Estimated by a model fitted to DFT

3C-carborundum [F-43m, No. 216], Si-vacancy-assisted migration of Si-site Mn, neutral / ML-predicted r²SCAN / migration barrier 4.89 eV
Y2O3 [Ia-3], Mn migration by the interstitial mechanism, bixbyite, charge +1 / ML-HSE06 / migration barrier 1.23 eV
ordered ferroelectric Hf0.5Zr0.5O2 [Pc, No. 7], Au_i diffusion, +1 charge state / ML-estimated HSE06 / migration barrier 1.18 eV
BAs [F-43m], Cu migration by the interstitial mechanism, zinc-blende, charge -1 / ML-predicted HSE06 / migration barrier 1.18 eV
La2O3 [P-3m1], Au migration by the interstitial mechanism, hexagonal, charge +3 / ML-predicted r²SCAN / migration barrier 1.41 eV
Al2O3 [C2/m], N migration by the interstitial mechanism, θ-phase, charge +3 / estimated r²SCAN / migration barrier 1.22 eV
zinc monoxide, Zn-vacancy-assisted migration of Zn-site Zr, neutral / surrogate r²SCAN / migration barrier 1.46 eV
monoclinic zirconium oxide [P2_1/c, No. 14], Au_i diffusion, +1 charge state / ML-predicted r²SCAN / migration barrier 2.29 eV
polar orthorhombic hafnium dioxide [Pca2_1, No. 29], Pd_i diffusion, neutral / surrogate r²SCAN / migration barrier 1.12 eV
rhombohedral lanthanum aluminum oxide [R-3c, No. 167], Mn_i diffusion, neutral / estimated r²SCAN / migration barrier 1.58 eV
bixbyite scandium(III) oxide [Ia-3, No. 206], N_i diffusion, +1 charge state / estimated HSE06 / migration barrier 1.81 eV
ordered zinc-blende In0.5Ga0.5As [P-4m2, No. 115], Co_i diffusion, neutral / estimated r²SCAN / migration barrier 0.3 eV
bixbyite indium sesquioxide [Ia-3, No. 206], Co_i diffusion, +1 charge state / ML-predicted r²SCAN / migration barrier 0.83 eV
zinc monoselenide, C_i diffusion, +4 charge state / estimated r²SCAN / migration barrier 1.44 eV
gallium(III) antimonide, Co_i diffusion, neutral / surrogate r²SCAN / migration barrier 0.32 eV
rutile germanium oxide [P4_2/mnm, No. 136], Be_i diffusion, +2 charge state / ML-estimated r²SCAN / migration barrier 0.73 eV
zircon-type hafnium(IV) silicate [I4_1/amd, No. 141], As_i diffusion, neutral / surrogate r²SCAN / migration barrier 0.64 eV
magnesium monoxide, Mg-vacancy-assisted migration of Mg-site Ge, -2 charge state / estimated HSE06 / migration barrier 2.18 eV
indium monophosphide, I_i diffusion, +1 charge state / ML-estimated r²SCAN / migration barrier 1.05 eV
elemental silicon, Au_i diffusion, -1 charge state / ML-predicted HSE06 / migration barrier 0.61 eV
gallium mononitride, Br_i diffusion, +3 charge state / ML-r²SCAN / migration barrier 1.36 eV
ordered zinc-blende Si0.5Ge0.5 [F-43m, No. 216], Y_i diffusion, +3 charge state / surrogate r²SCAN / migration barrier 1.68 eV
rutile titanium(IV) oxide [P4_2/mnm, No. 136], Ta_i diffusion, +5 charge state / surrogate r²SCAN / migration barrier 1.36 eV
ordered crystalline indium gallium zinc oxide [P2/m, No. 10], Fe_i diffusion, +1 charge state / estimated HSE06 / migration barrier 0.42 eV